Surrogate-model predictions

ferroelectric orthorhombic hafnium(IV) oxide, Cu_i–W_Hf; ML-estimated HSE06 hybrid DFT (remark: shallow levels aren't counted); (-5/-7) defect level below the bottom of the conduction band: 0.02 eV
h-boron nitride (P6_3/mmc), Sc_B–Mg_B; estimated HSE06 hybrid DFT (remark: shallow levels aren't counted); (0/-1) defect level below the bottom of the conduction band: 3.18 eV
C (Fd-3m), interstitial Co next to interstitial Cu; ML-predicted HSE06 hybrid DFT (remark: shallow levels aren't counted); (+1/0) defect level below the bottom of the conduction band: 2.52 eV
4H-carborundum (P6_3mc), C_i–Ti_Si; surrogate HSE06 hybrid DFT (remark: shallow levels aren't counted); (0/-1) defect level below the bottom of the conduction band: 0.92 eV